Estimates for ideal, clean interfaces

We ran surrogate r2SCAN+rVV10 on cubic TiIr$_{3}$(110) with an orthorhombic ScSi(010) overlayer and found that its ideal work of separation (W$_{sep}$) is 5.27 J/m². When fcc Au(111) with a monoclinic NbSb$_{2}$(001) overlayer is calculated with surrogate r2SCAN+rVV10, the ideal work of separation (W$_{sep}$) is 2.4 J/m². When Cmme Pb2OClF(111) on P-3m1 SrMg2As2(0001) is calculated with surrogate r2SCAN+rVV10, the ideal work of separation (W$_{sep}$) is 0.99 J/m². We ran surrogate r2SCAN+rVV10 on cubic ZnSe(100) with a rhombohedral CuInO$_{2}$(01$\bar{1}$2) overlayer and found that its ideal work of separation (W$_{sep}$) is 0.65 J/m². We ran surrogate r2SCAN+rVV10 on tetragonal Sn(101) with a hexagonal TiB$_{2}$(10$\bar{1}$1) overlayer and found that its ideal work of separation (W$_{sep}$) is 1.96 J/m². When I4/mmm HfH2(112) on Pmmn CuTe(001) is calculated with surrogate r2SCAN+rVV10, the ideal work of separation (W$_{sep}$) is 1.3 J/m². We ran surrogate r2SCAN+rVV10 on α-Al(110) with a hexagonal WC(11$\bar{2}$0) overlayer and found that its ideal work of separation (W$_{sep}$) is 3.62 J/m². When hexagonal ScTe(10$\bar{1}$3) with a cubic RuAl(111) overlayer is calculated with surrogate r2SCAN+rVV10, the ideal work of separation (W$_{sep}$) is 3.79 J/m². When P-3m1 Ta2C(0001) on P4/mmm CoPt(101) is calculated with surrogate r2SCAN+rVV10, the ideal work of separation (W$_{sep}$) is 5.31 J/m². We ran surrogate r2SCAN+rVV10 on cubic LaH$_{2}$(110) with a hexagonal Sc$_{5}$Ge$_{3}$(10$\bar{1}$0) overlayer and found that its ideal work of separation (W$_{sep}$) is 1.59 J/m². When tetragonal BaHfN$_{2}$(001) with a hexagonal WC(10$\bar{1}$0) overlayer is calculated with surrogate r2SCAN+rVV10 (remark: this method failed a lab check: work of separation), the ideal work of separation (W$_{sep}$) is 1.3 J/m². We ran surrogate r2SCAN+rVV10 on R-3c LaAlO3(11-20) on Cmcm CaPtO3(110) and found that its ideal work of separation (W$_{sep}$) is 3.78 J/m². When rhombohedral ZnPtF$_{6}$(12$\bar{3}$2) with a cubic HfN(100) overlayer is calculated with surrogate r2SCAN+rVV10 (remark: this method failed a lab check: work of separation), the ideal work of separation (W$_{sep}$) is 4.11 J/m². When tetragonal MoO$_{2}$(001) with a cubic Nb$_{3}$Pt(110) overlayer is calculated with surrogate r2SCAN+rVV10, the ideal work of separation (W$_{sep}$) is 3.63 J/m². We ran surrogate r2SCAN+rVV10 on rhombohedral CaSnF$_{6}$(11$\bar{2}$0) with a bcc Nb(110) overlayer (remark: this method failed a lab check: work of separation) and found that its ideal work of separation (W$_{sep}$) is 2.41 J/m². When hcp Os(10$\bar{1}$1) with a MAX-phase Zr$_{2}$InN(10$\bar{1}$0) overlayer is calculated with surrogate r2SCAN+rVV10, the ideal work of separation (W$_{sep}$) is 2.93 J/m². When palmierite-type Ba$_{3}$P$_{2}$O$_{8}$(0001) with a L12 ScRh$_{3}$(110) overlayer is calculated with surrogate r2SCAN+rVV10 (remark: this method failed a lab check: work of separation), the ideal work of separation (W$_{sep}$) is 0.78 J/m². We ran surrogate r2SCAN+rVV10 on perovskite YScO$_{3}$(001) with a cubic KZnF$_{3}$(110) overlayer and found that its ideal work of separation (W$_{sep}$) is 2.27 J/m². We ran surrogate r2SCAN+rVV10 on orthorhombic Ni$_{2}$Ge(001) with a monoclinic TaTe$_{2}$(20$\bar{1}$) overlayer and found that its ideal work of separation (W$_{sep}$) is 1.45 J/m². We ran surrogate r2SCAN+rVV10 on a V(110) coating on lithiophosphate-structured Li$_{3}$PO$_{4}$(110) (remark: this method failed a lab check: a work of adhesion's change between two substrates) and found that its separation work is 0.8 J/m². When orthorhombic RbO(011) with a cubic Ir(100) overlayer is calculated with surrogate r2SCAN+rVV10 (remark: this method failed a lab check: work of separation), the ideal work of separation (W$_{sep}$) is 0.72 J/m². We ran surrogate r2SCAN+rVV10 on cubic LaMg(100) with a tetragonal Cr$_{5}$B$_{3}$(001) overlayer and found that its ideal work of separation (W$_{sep}$) is 3.45 J/m². When Al(111) on SiO2(111) (α-cristobalite structure) is calculated with surrogate r2SCAN+rVV10 (remark: this method failed a lab check: a work of adhesion's change between two substrates), the separation work is 0.82 J/m². When λ-NdBO$_{3}$(100) with a palmierite-type Ba$_{3}$P$_{2}$O$_{8}$(0001) overlayer is calculated with surrogate r2SCAN+rVV10, the ideal work of separation (W$_{sep}$) is 0.67 J/m². We ran surrogate r2SCAN+rVV10 on CsCl-type HoHg(110) with a hexagonal Ru(10$\bar{1}$0) overlayer and found that its ideal work of separation (W$_{sep}$) is 3.61 J/m². We ran surrogate r2SCAN+rVV10 on hexagonal Si$_{3}$N$_{4}$(10$\bar{1}$0) with a tetragonal Pd$_{4}$Se(110) overlayer (remark: this method failed a lab check: work of separation) and found that its ideal work of separation (W$_{sep}$) is 2.86 J/m². We ran surrogate r2SCAN+rVV10 on fluorite-type HgF$_{2}$(100) with a fcc Pt(111) overlayer (remark: this method failed a lab check: work of separation) and found that its ideal work of separation (W$_{sep}$) is 1.48 J/m². When tetragonal Ba$_{2}$ZnN$_{2}$(101) with a hexagonal InN(10$\bar{1}$0) overlayer is calculated with surrogate r2SCAN+rVV10, the ideal work of separation (W$_{sep}$) is 0.95 J/m². When tetragonal LaCuOS(001) with an orthorhombic InS(100) overlayer is calculated with surrogate r2SCAN+rVV10, the ideal work of separation (W$_{sep}$) is 0.77 J/m². When orthorhombic CaTiO$_{3}$(100) with a monoclinic LaTaO$_{4}$(100) overlayer is calculated with surrogate r2SCAN+rVV10, the ideal work of separation (W$_{sep}$) is 1.17 J/m². When Au(001) on KCl(110) (rock salt structure) is calculated with surrogate r2SCAN+rVV10 (remark: this method failed a lab check: a work of adhesion's change between two substrates), the separation work is 0.47 J/m². We ran surrogate r2SCAN+rVV10 on hexagonal AlN(11$\bar{2}$0) with a tetragonal Mo$_{5}$Si$_{3}$(101) overlayer (remark: this method failed a lab check: work of separation) and found that its ideal work of separation (W$_{sep}$) is 2.69 J/m².